Estimated by a model fitted to DFT

α-Al2O3 (space group R-3c), Ba on Al's site next to F on O's site by ML-predicted DFT-HSE06 -> E_bind for Ba(Al)⁻¹ + F(O)⁺¹ ⇌ (Ba(Al)–F(O))⁰ (positive = bound) 1.22 eV
4H-carborundum (space group P6₃mc), nearest-neighbor S(C)–Coᵢ pair by surrogate DFT-HSE06 -> E_bind for S(C)⁺¹ + Coᵢ⁰ ⇌ (S(C)–Coᵢ)⁺¹ (positive = bound) 0.99 eV
wurtzite gallium mononitride (space group P6₃mc), nearest-neighbor Ge(Ga)–Re(Ga) pair by ML-DFT-HSE06 -> E_bind for Fermi energy at mid-gap (positive = bound) -0.43 eV
monoclinic zirconium(IV) oxide (space group P2₁/c), nearest-neighbor In(Zr)–Y(Zr) pair by ML-predicted DFT-HSE06 -> E_bind for neutral defects (positive = bound) 1.16 eV
monoclinic hafnium(IV) oxide (space group P2₁/c), nearest-neighbor Mnᵢ–Nᵢ pair by surrogate DFT-HSE06 -> E_bind for Fermi energy at mid-gap (positive = bound) 1.45 eV
β-trisilicon tetranitride, nearest-neighbor Cd(Si)–Hᵢ pair by surrogate DFT-HSE06 -> E_bind for Fermi energy at the valence band edge (positive = bound) 0.66 eV
wurtzite zinc monoxide (space group P6₃mc), interstitial sodium atom complexed with an interstitial vanadium atom by surrogate DFT-HSE06 -> E_bind for Naᵢ⁺¹ + vanadiumᵢ⁺¹ ⇌ (Naᵢ–vanadiumᵢ)⁺² (positive = bound) -0.32 eV
diamond cubic Si (space group Fd-3m), S on Si's site next to interstitial vanadium (V, which isn't a vacancy) by estimated DFT-HSE06 -> E_bind for neutral defects (positive = bound) 1.65 eV